| Formula | Space group | System | Theory | Remark | Result |
|---|---|---|---|---|---|
| Cmcm BaPd(010) on P-4m2 CdZnTe2(001) [zincblende (100)], fit 3 | - | - | ML-r2SCAN+rVV10 with HSE06 band edges | this method failed a lab check | Schottky barrier Φn 0.37 eV |
| a-Sb32Te13Se55 (at.%) | - | - | ML-r2SCAN+D3 | a learned potential made the glass | predicted bandgap without tail states 1.18 eV |
| NbVC2 (10-14) | R-3m, rhombohedral | - | ML-r2SCAN meta-GGA | - | electron work function 3.89 eV |
| amorphous SiO2/HfO2 with an oxide layer of 75% Zr and 25% Sc | - | - | ML-r2SCAN meta-GGA | a learned potential made the glass; this method failed a lab check; the HfO2 is largely crystalline | threshold-voltage change (ΔVTH) -0.087 V |
| amorphous Ca65La21Hf14 oxynitride with 13% N | - | - | ML-r2SCAN meta-GGA | a learned potential made the glass | low-frequency dielectric constant 18.0 |
| MgZn5Hg3Se4S5 | P21/c, monoclinic | - | ML-r2SCAN meta-GGA | - | high-frequency dielectric constant 6.62 |
| LaNi2PN | Cmcm, orthorhombic | Ni interstitial migration, path: the easiest | ML-r2SCAN on a learned potential's paths | - | migration energy ΔEm 0.71 eV |
| La2YSn2 (201) | P4/mbm, tetragonal | - | ML-r2SCAN meta-GGA | - | electron work function 3.37 eV |
| La8Ni3Sn6Ge8Ir12 | Amm2, orthorhombic | - | ML-r2SCAN meta-GGA | - | free-carrier plasma frequency 2.50 eV |
| hexagonal TaB2(10-11) deposited on cubic BaTe(100), fit 2 | - | - | ML-r2SCAN+rVV10 with HSE06 band edges | this method failed a lab check | Schottky barrier Φn 0.57 eV |
| tetragonal Ni2B(110) deposited on monoclinic ZnV2O6(201) | - | - | ML-r2SCAN+rVV10 with HSE06 band edges | this method failed a lab check | Schottky barrier Φn 0.58 eV |
| ordered Mg0.5Cd0.5Se0.5S0.5 | P21, monoclinic | - | ML-r2SCAN+rVV10 | - | lattice contribution to the thermal conductivity at 300 K (directional average, single isotope per element, r2SCAN + BTE) 5.1 W/(m·K) |
| a-B55C45 (at.%, 3.354 g/cc) | - | - | ML-r2SCAN+rVV10 | a learned potential made the glass | elastic modulus 684 GPa |
| Ho4BS3 | R-3m, rhombohedral | - | ML-DFT (PBEsol) | - | ΔEf -1.68 eV per atom |
| bcc Cu | - | dilute Fe impurity | ML-r2SCAN meta-GGA | - | solution energy E_sol (elemental solute reference) 0.77 eV |
| a-(MgO)0.636(Al2O3)0.136(SiO2)0.227 | - | - | an ML model of a learned potential | - | mass density 2.80 g/cm3 |
| Sr(AsO3)2 | Pa-3 | neutral Sr vacancy, Sr-rich | ML-r2SCAN meta-GGA | - | formation energy 12.19 eV |
| K3Al2Sb3 | P21/m, monoclinic | - | ML-r2SCAN+rVV10 | - | effective mass (holes) 0.73 m_e |
| interface of In0.25Al0.1875Ga0.5625As with GaAs0.5625Sb0.4375 on a (001) InP substrate | - | - | ML-HSE06 with spin–orbit coupling | this method failed a lab check | valence band lineup (In0.25Al0.1875Ga0.5625As measured from GaAs0.5625Sb0.4375) -0.37 eV |
| monolayer WS2 with a HfO2 overlayer | - | - | ML-r2SCAN with hybrid band edges | a learned potential made the glass; this method failed a lab check | conduction band lineup (HfO2 measured from WS2) 1.92 eV |
| β-Ca | - | dilute Zn impurity | ML-r2SCAN meta-GGA | - | solution energy E_sol (elemental solute reference) 0.24 eV |
| amorphous Hf48Al37Y15 oxynitride with 22% N | - | - | ML-r2SCAN+rVV10 | a learned potential made the glass | elastic modulus 149 GPa |
| Sc3GeTe2 | C2/m | (131) surface | ML-r2SCAN+rVV10 | - | electron work function 3.63 eV |
| HfSc2S7 | P3, trigonal | - | ML-r2SCAN+rVV10 | - | average electron effective mass 0.84 m_e |